Machine-learning estimates, not calculations

At the ML-predicted r2SCAN level, C in interstitial configuration carrying total charge 0 in zinc-blende CdTe shows a migration barrier of 0.66 eV.

According to estimated r2SCAN, Ge_int^+2 in bixbyite Sc2O3 has a migration energy of 1.65 eV.

According to ML-estimated r2SCAN, the Fe_C-V_C pair carrying total charge +2 in 4H-SiC has a kinetic barrier to long-range diffusion of 5.27 eV.

According to ML-estimated r2SCAN, O atom at an interstitial site [0] in MoS2 (bulk 2H) has a long-range migration barrier of 1.34 eV.